NdIrGe (I4/mmm) by ML-r2SCAN+rVV10 (remark: 4f levels left out) => predicted band gap 0.00 eV
Ta8SnBRu10 (P4/mmm) by ML-r²SCAN => predicted band gap 0.00 eV
CsHf5Te10 (P-1), (001) facet by ML-r2SCAN+rVV10 => surface energy 0.17 J/m²
Nb4Mo2Al3C3 (P-3m1) by ML-r²SCAN => formation energy -0.46 eV per atom
Nb3S4 (11-20)/CaZn2As2 (0001) by ML-r2SCAN+rVV10 with HSE06 band edges (remark: this method failed a lab check) => electron barrier 0.97 eV
amorphous 68.9HfO2-13Ta2O5-18.1SiO2 (mol%) by ML-r2SCAN+rVV10 (remark: a learned potential made the glass) => Young's modulus 117 GPa
Zr2Cr3Mo27 (Im-3m) by ML-r²SCAN => plasma frequency 5.45 eV
A15 tungsten (100)/BiSF (001) [P4/nmm] by ML-r2SCAN+rVV10 with HSE06 band edges (remark: this method failed a lab check) => electron barrier -0.17 eV
BaCu2GeSe4 (P3121), K on Ba's site by ML-HSE06 (remark: further charges may be stable) => transition level above valence band (0/-1) 0.04 eV
Ir3Ge2 (R-3c), (11-23) facet by ML-r²SCAN => surface energy 1.53 J/m²
CSb3 (Pmma), (101) facet by ML-RPBE => adsorption energy of H by RPBE 0.18 eV
LiBaCuGeSe4 (I-4), (100) facet by ML-r2SCAN+rVV10 => ionization potential 5.14 eV